Compound & Space group & Functional & Cohesive energy [eV/atom] \\
\hline
C₆H₁₂N₂O₈Se₂ & No. 2 & ML-r2SCAN+rVV10 & 4.27 \\
La3PdP3 & C2/m & ML-r2SCAN & 5.29 \\
Co₆Mn₅V & No. 65 & ML-r2SCAN & 4.29 \\
Mg₂WV & No. 11 & ML-r2SCAN & 3.92 \\
IrAl₃Y₂Ge₄ & No. 115 & ML-r2SCAN & 4.66 \\
TiMg₈Hf₂ & No. 12 & ML-r2SCAN & 2.74 \\
PtZr₃C & No. 74 & ML-r2SCAN & 7.04 \\
Sb5S8 & F-43m & ML-r2SCAN & 3.00 \\